Predictions of a model fitted to DFT for real and hypothetical materials

The (001) surface plane of tetragonal AuPd2SrGe (No. 129) was studied in ML-RPBE, where its CH3 adsorption energy (RPBE) equals 0.95 eV.

TiIr3 on ZnTe(001) was studied in ML-r²SCAN, where its interface energy per unit area equals 1.11 J m⁻².